{"formula": "Sb-Te-Ti glass (30 at.% Te and 7 at.% Ti, balance Sb)", "xc": "ML-r2SCAN+rVV10", "remark": "a learned potential made the glass", "formation energy relative to the pure elements [eV/atom]": 0.00}
{"formula": "tin zinc gallium oxide glass (Sn0.38Zn0.35Ga0.27O1.515)", "xc": "ML-r2SCAN+rVV10", "remark": "a learned potential made the glass", "formation energy relative to the pure elements [eV/atom]": -1.77}
{"formula": "(Ti0.69Hf0.25Zr0.06)O2 glass", "xc": "ML-r2SCAN+rVV10", "remark": "a learned potential made the glass", "formation energy relative to the pure elements [eV/atom]": -3.44}
{"formula": "yttrium titanium oxide glass (Y0.68Ti0.32O1.66)", "xc": "ML-r2SCAN+rVV10", "remark": "a learned potential made the glass", "formation energy relative to the pure elements [eV/atom]": -3.72}
{"formula": "Ge-Te-As glass (31 at.% Te and 23 at.% As, balance Ge)", "xc": "ML-r2SCAN+rVV10", "remark": "a learned potential made the glass", "formation energy relative to the pure elements [eV/atom]": 0.10}
{"formula": "boron phosphorus strontium oxide glass (B0.66P0.26Sr0.08O1.72)", "xc": "ML-r2SCAN+rVV10", "remark": "a learned potential made the glass", "formation energy relative to the pure elements [eV/atom]": -2.53}
{"formula": "Co-Fe-B-Si glass (38 at.% Fe, 13 at.% B and 9 at.% Si, balance Co)", "xc": "ML-DFT-r2SCAN", "remark": "a learned potential made the glass", "formation energy relative to the pure elements [eV/atom]": -0.03}
{"formula": "B30.3Al13O40.3N16.4 glass", "xc": "ML-r2SCAN+rVV10", "remark": "a learned potential made the glass", "formation energy relative to the pure elements [eV/atom]": -2.17}
{"formula": "lutetium zirconium aluminum oxide glass (Lu0.59Zr0.29Al0.12O1.645)", "xc": "ML-r2SCAN+rVV10", "remark": "a learned potential made the glass", "formation energy relative to the pure elements [eV/atom]": -3.68}
{"formula": "silicon aluminum hafnium oxide glass (Si0.42Al0.4Hf0.18O1.8)", "xc": "ML-r2SCAN+rVV10", "remark": "a learned potential made the glass", "formation energy relative to the pure elements [eV/atom]": -3.17}
{"formula": "indium zinc gallium tungsten oxide glass (In0.69Zn0.18Ga0.07W0.06O1.5)", "xc": "ML-r2SCAN+rVV10", "remark": "a learned potential made the glass", "formation energy relative to the pure elements [eV/atom]": -1.81}
{"formula": "Te-Ge-As glass (26 at.% Ge and 22 at.% As, balance Te)", "xc": "ML-r2SCAN+rVV10", "remark": "a learned potential made the glass", "formation energy relative to the pure elements [eV/atom]": 0.08}
{"formula": "W-N glass (31 at.% N, balance W, mass density 2.589 g cm⁻³)", "xc": "ML-r2SCAN+rVV10", "remark": "a learned potential made the glass", "formation energy relative to the pure elements [eV/atom]": 0.22}
{"formula": "S-Se-La glass (19 at.% Se and 5 at.% La, balance S)", "xc": "ML-r2SCAN+rVV10", "remark": "a learned potential made the glass", "formation energy relative to the pure elements [eV/atom]": -0.04}
{"formula": "B-Nb-Fe glass (18 at.% Nb and 15 at.% Fe, balance B)", "xc": "ML-DFT-r2SCAN", "remark": "a learned potential made the glass", "formation energy relative to the pure elements [eV/atom]": -0.16}
{"formula": "Si-Al-Mg-B-O glass (cation ratio Si:Al:Mg:B = 83:7:6:4)", "xc": "ML-r2SCAN+rVV10", "remark": "a learned potential made the glass", "formation energy relative to the pure elements [eV/atom]": -2.96}
{"formula": "amorphous Ge43Sb14Te43", "xc": "ML-r2SCAN+rVV10", "remark": "a learned potential made the glass", "formation energy relative to the pure elements [eV/atom]": 0.09}
{"formula": "Co-P-Ti glass (27 at.% P and 26 at.% Ti, balance Co)", "xc": "ML-DFT-r2SCAN", "remark": "a learned potential made the glass", "formation energy relative to the pure elements [eV/atom]": -0.57}
{"formula": "Se-Ge-S glass (35 at.% Ge and 16 at.% S, balance Se)", "xc": "ML-r2SCAN+rVV10", "remark": "a learned potential made the glass", "formation energy relative to the pure elements [eV/atom]": -0.21}
{"formula": "ITZO glass (Zn:Sn:In = 50:27:23)", "xc": "ML-r2SCAN+rVV10", "remark": "a learned potential made the glass", "formation energy relative to the pure elements [eV/atom]": -1.68}
{"formula": "tantalum titanium silicon yttrium oxide glass (Ta0.51Ti0.27Si0.16Y0.06O2.225)", "xc": "ML-r2SCAN+rVV10", "remark": "a learned potential made the glass", "formation energy relative to the pure elements [eV/atom]": -3.13}
{"formula": "boron silicon germanium oxide glass (B0.47Si0.44Ge0.09O1.765)", "xc": "ML-r2SCAN+rVV10", "remark": "a learned potential made the glass", "formation energy relative to the pure elements [eV/atom]": -2.66}
{"formula": "silicon tantalum oxide glass (Si0.55Ta0.45O2.225)", "xc": "ML-r2SCAN+rVV10", "remark": "a learned potential made the glass", "formation energy relative to the pure elements [eV/atom]": -2.98}
{"formula": "amorphous As38Ge18Sb16Se28", "xc": "ML-r2SCAN+rVV10", "remark": "a learned potential made the glass", "formation energy relative to the pure elements [eV/atom]": -0.01}